Surrogate-model predictions

| Compound | Theory | Remark | Ideal work of separation [J/m^2] |
|---|---|---|---|
| Fm-3m Th(111) on R-3m Pt3Te4(0001) | ML-predicted r²SCAN+rVV10 | - | 1.88 |
| HfTe₃ (001) [P2₁/m] deposited on KMgH₃ (110) [Pm3̄m] | ML-predicted r²SCAN+rVV10 | this method failed a lab check: work of separation | 0.33 |
| Li (110) [Im3̄m] deposited on Rh (100) [Fm3̄m] | ML-predicted r²SCAN+rVV10 | - | 3.35 |
| Cd (0001) coating on spinel-type MgAl₂O₄ (001) | ML-predicted r²SCAN+rVV10 | this method failed a lab check: a work of adhesion's change between two substrates | 0.44 |